Sr2Zn4InFe3Pd6Rh6 (P-3m1)
functional: ML-DFT (r2SCAN)
percentage of solar radiation absorbed by an opaque slab: 40.4 %